Predictions of a model fitted to DFT for known or invented materials (not calculations).

ML-r2SCAN predicts that InP(001) with an AuGa2 overlayer has an interface energy of 0.55 J/m².

ML-r2SCAN predicts that Si(001) with a RuB2 overlayer has an interface energy of 1.20 J/m².

ML-r2SCAN gives InGaP2(110) with a ZrCr2 overlayer an interface energy of -0.44 J/m².

ML-r2SCAN predicts that AuPb2 on Ge(001) has an interface energy of 0.62 J/m².

ML-r2SCAN predicts that InAs(110) with a VCoSi overlayer has an interface energy of 1.73 J/m².

ML-r2SCAN predicts that β-Ga2O3(010) with a PtSb overlayer has an interface energy of 1.57 J/m².

ML-r2SCAN predicts that ZnO(000-1) with a PtSi overlayer has an interface energy of -0.33 J/m².

ML-r2SCAN gives ZrB2 on Si(001), with segregated Li an interface energy of 1.74 J/m².

ML-r2SCAN gives CdSe(000-1) with a CoGa3 overlayer an interface energy of 0.56 J/m².

ML-r2SCAN predicts that ScPd2Ga on diamond(110) has an interface energy of 3.94 J/m².

ML-r2SCAN gives Ti3Rh5 on ZnSe(110) an interface energy of 0.98 J/m².

ML-r2SCAN predicts that Si(001) with a HfNi2Si2 overlayer, with interfacial Sr has an interface energy of 1.06 J/m².